In place of calculations or measurements, all entries below give a machine-learned model's estimate of what the named method would yield. Some random noise has been added.

In this work, the binding energy Eb (neutral defects, > 0 is attractive) for vanadium on Ge's site next to vanadium on Ge's site in diamond-cubic Ge (Fd-3m) at the ML-predicted DFT-HSE06 level is about 1.54 eV.
System: the Mn_Ge–Be_Si complex in zinc-blende SiGe (F-43m, cubic, an ordered alloy); functional: ML-predicted DFT-HSE06; pair binding energy for neutral defects (energy released on pairing): about 0.5 eV.
For a system consisting of the ruthenium-zirconium pair (Ru$_{Si}$–Zr$_{Si}$) in zinc blende Si$_{0.5}$Ge$_{0.5}$ (ordered alloy), the ML-predicted DFT-HSE06 E$_{bind}$ (neutral pair from neutral constituents, positive = bound) is 0.57 eV.
The ML-predicted DFT-HSE06 data give the Eb (neutral defects, > 0 is attractive) for a complex of silicon-site gallium and the copper interstitial in zinc-blende Si0.5Ge0.5 (an ordered alloy) as about 1.3 eV.
In the case of Cu substituting for Ge adjacent to F substituting for Ge (CuGe–FGe) in zinc-blende Si0.5Ge0.5 (an ordered alloy), the binding energy (positive if they attract) (between neutral defects) from ML-predicted DFT-HSE06 is 1.4 eV.
The ML-predicted DFT-HSE06 trapping energy (energy released when the neutral cluster binds one more neutral interstitial) for the complex formed when one nitrogen atom in an interstitial position joins the Sn4V cluster in diamond-cubic germanium (Fd-3m, no. 227) is about 3.3 eV.
ML-predicted DFT-HSE06 puts the pairing energy for neutral defects (positive means attraction) for the ruthenium-cobalt pair (Ru(i)–Co(i)) in zinc-blende Si0.5Ge0.5 (ordered mixed crystal) at about 0.6 eV.
